# Estimates from a network trained on simulations for possibly hypothetical materials (not simulated directly)

compound, space group, case, functional, remark, result
InAlAs₂(110) covered by IrSn₂, -, -, ML-r2SCAN meta-GGA, -, specific interfacial energy 0.86 J/m2
Pb2(BiO3)F, P31m, -, ML-r2SCAN meta-GGA, -, conduction-band effective mass 0.46 m_e
triclinic Ba₆Mg₅Al₂Si₁₁O₃₆, #1, -, ML-r2SCAN meta-GGA, -, hole effective mass 14.3 m_e
Ba4Ni(CN2)4F2, P21/c, (100) surface, ML-r2SCAN meta-GGA, -, surface energy 0.48 J/m2
Mg8Sn8IrRu8Rh7, P4mm, -, ML-r2SCAN meta-GGA, -, shear modulus 87 GPa
"Mo₃Ir in contact with amorphous Al₂O₃, with 2 O/nm² at the interface", -, -, ML-r2SCAN meta-GGA, a learned potential made the glass, unrelaxed work of separation 2.33 J/m2
monoclinic CdSnF₄, #15, -, ML-r2SCAN and HSE06, -, static dielectric constant 26.4
triclinic K₂V₄O₁₀(SeO₃), #1, -, ML-r2SCAN meta-GGA, -, bulk modulus 27.9 GPa
monoclinic Mn₆O₃Se₂S, #12, -, ML-r2SCAN meta-GGA, -, E_f -1.35 eV per atom
tetragonal Al₂PI₂Cl, #122, (110) surface, ML-r2SCAN meta-GGA, -, ionisation energy 6.29 eV
amorphous Hf48Ga26Al17Ba9 oxide, -, -, ML-r2SCAN with HSE06's shift, a learned potential made the glass; this method failed a lab check, estimated Tauc band gap 5.28 eV
tetragonal PrNi₂Ge₂, #139, (001) surface, ML-r2SCAN meta-GGA, -, workfunction 2.41 eV
BaWO4, P21/m, -, ML-r2SCAN meta-GGA, -, conduction-band effective mass 1.99 m_e
rhombohedral LiZnGaN₂, #148, -, ML-G0W0 with spin-orbit coupling, -, estimated energy gap 2.45 eV
cubic GaP(100) covered by cubic GaSb(100), -, -, ML-r2SCAN+rVV10, this method failed a lab check, work of separation 2.24 J/m2
monoclinic Cu₄Bi₂O, #4, -, ML-r2SCAN meta-GGA, without LO-TO splitting, highest optical phonon frequency at Γ 432 cm^-1